The room-temperature ML-estimated formation enthalpy for ZrTa2 is approximately -0.04 eV atom⁻¹.

V3In2 has an ML-estimated formation enthalpy of -0.13 eV per atom.